At the ML-r2SCAN+rVV10 level, amorphous Sn89Sr11 oxide (remark: a learned potential made the glass) shows a modulus of elasticity in tension of 115 GPa.
At the ML-r2SCAN+rVV10 level, amorphous Sn0.47Zn0.29In0.24O1.59 (remark: a learned potential made the glass) shows a modulus of elasticity in tension of 116 GPa.